Neural-network predictions for known or invented materials (not first-principles results).

Within ML-r²SCAN, Ti2MoRu in No. 123 is found to have a predicted bandgap energy of 0.00 eV.
Sm10Sc3Ga8Cu4 in No. 12 was studied in ML-r²SCAN (remark: 4f levels left out), where its predicted bandgap energy equals 0.00 eV.
Li3SeF in Pm-3m was studied in ML-r²SCAN, where its predicted bandgap energy equals 4.28 eV.
Within ML-r2SCAN+rVV10, KNaTl9H4Cl13 in No. 49 is found to have a predicted bandgap energy of 3.21 eV.
GdY17Ga6O36 in No. 8 was studied in ML-r²SCAN, where its predicted bandgap energy equals 4.35 eV.
NbRhAl in No. 189 was studied in ML-r²SCAN, where its predicted bandgap energy equals 0.00 eV.
Within ML-r2SCAN+rVV10, La7VInP7O32 in No. 3 is found to have a predicted bandgap energy of 2.32 eV.
Within ML-r²SCAN, Ca4RhSn8 in No. 156 is found to have a predicted bandgap energy of 0.00 eV.
Within ML-r²SCAN, CoSi15(GaO2)8O16 in P1 is found to have a predicted bandgap energy of 1.02 eV.
Within ML-r²SCAN, Hf2TiN3 in No. 194 is found to have a predicted bandgap energy of 0.00 eV.
Within ML-r²SCAN, Cu12PdRh2Au in P-3 is found to have a predicted bandgap energy of 0.00 eV.
Within ML-r²SCAN, HfGa13Rh4 in No. 156 is found to have a predicted bandgap energy of 0.00 eV.